Task: estimate the ML-r²SCAN result for CuRhAg2 (space group Fm-3m).
Answer: electronic DOS at the Fermi energy 0.595 per eV per atom

Task: estimate the ML-r2SCAN + spin-orbit coupling result for Mg2ZnSb2 (space group Cmc2_1).
Answer: r²SCAN energy gap with spin-orbit interaction 0.23 eV